Machine-learning estimates, not calculations

estimated r2SCAN+rVV10 predicts that a Ta2N(0001)/ZrGe2(010) stack has a work of separation per unit area of 4.81 J/m². estimated r2SCAN+rVV10 predicts that a Hf3Te2(001)/Na(110) stack has a work of separation per unit area of 0.6 J/m². estimated r2SCAN+rVV10 gives Cu3Au(111) in contact with CaTiO3(001) (orthorhombic perovskite type) (remark: this method failed a lab check: a work of adhesion's change between two substrates) an interface separation energy of 0.88 J/m². estimated r2SCAN+rVV10 predicts that a MoB(001)/HfGe2(021) stack has a work of separation per unit area of 2.47 J/m². estimated r2SCAN+rVV10 predicts that a bcc W(111)/Ca4As2O(001) stack (remark: this method failed a lab check: work of separation) has a work of separation per unit area of 1.62 J/m². estimated r2SCAN+rVV10 gives a ScRh3(110)/Ru2Si(100) stack a work of separation per unit area of 5.05 J/m². estimated r2SCAN+rVV10 predicts that a Cu(110)/Ni3Si(100) stack has a work of separation per unit area of 4.25 J/m². estimated r2SCAN+rVV10 gives a Hf5Si3(10-11)/Co2MnSi(110) stack a work of separation per unit area of 3.5 J/m². estimated r2SCAN+rVV10 gives a δ-NbN(100)/PbClF(001) stack (remark: this method failed a lab check: work of separation) a work of separation per unit area of 0.57 J/m². estimated r2SCAN+rVV10 predicts that a Mo3Al2C(100)/ZrIr3(111) stack has a work of separation per unit area of 4.71 J/m². estimated r2SCAN+rVV10 predicts that a MoN(10-10)/Nb(110) stack has a work of separation per unit area of 4.99 J/m². estimated r2SCAN+rVV10 predicts that an Ag(110)/W2C(010) stack has a work of separation per unit area of 2.66 J/m². estimated r2SCAN+rVV10 predicts that a Cu2CdSnTe4(001)/P(010) stack has a work of separation per unit area of 0.35 J/m². estimated r2SCAN+rVV10 predicts that a Hf2Te(001)/CaO(100) stack (remark: this method failed a lab check: work of separation) has a work of separation per unit area of 0.63 J/m². estimated r2SCAN+rVV10 predicts that C2/c SnNb2O6(001) on Pnma TlAgTe(001) has a work of separation per unit area of 0.36 J/m². estimated r2SCAN+rVV10 gives a KNdS2(10-14)/CaHI(001) stack a work of separation per unit area of 0.21 J/m².